{"formula": "Zn₄BeS₅", "sg": "I4̄", "case": "sulfur antisite on the beryllium site", "xc": "ML-HSE06", "remark": "further charges may be stable", "(0/-) level relative to the valence band maximum [eV]": 2.20}
{"formula": "amorphous In48Ga46Zn6 oxide", "xc": "ML-r2SCAN+rVV10", "remark": "a learned potential made the glass", "ρ [g/cc]": 6.13}